Surrogate-model predictions for possibly hypothetical materials:

SnTe3O8 (space group Ia-3), N substitutional on O (NO), at the allowed chemical potentials that minimize its formation energy | ML-r2SCAN with HSE06 band edges (remark: further charges may be stable) | defect formation energy ΔHD,q (q = -1, EF = EV) 5.45 eV
Na8N2Te (space group P-1), C substitutional on N (CN), at the allowed chemical potentials that minimize its formation energy | ML-r2SCAN with HSE06 band edges (remark: further charges may be stable) | defect formation energy ΔHD,q (q = -1, EF = EV) 4.31 eV